ML estimates for materials that may not exist.

compound, space group, functional, predicted band gap Eg [eV]
Hf₇Si, "P-1, #2", ML-PBEsol, 0.00
AlWO₄, "I4₁md, #109", ML-r2SCAN, 1.12